Surrogate-model predictions

We ran ML-DFT-HSE06 on the P-Zr pair (P_Hf–Zr_Hf) in ferroelectric orthorhombic HfO2 (remark: shallow levels aren't counted) and found that its Ec − ε(+1/-1) is 1.88 eV.